HgF₃ (space group P6₁22, hexagonal) / ML-r²SCAN + SOC / spin splitting ΔE_VB: 2.9 meV
Y₂Pd₃AgGa₄ (space group P4̄m2, tetragonal) / ML-r2SCAN / ε_2 at 1 eV excluding the intraband (Drude) term: 32
Ag₂AlF₅ (space group Immm, orthorhombic), T = 300 K / ML-r2SCAN / κ_ph ∥ c: 1.4 W/m·K
Ca₂InRuO₆ (space group P2₁/c, monoclinic) / ML-HSE06 / birefringence Δn: 0.04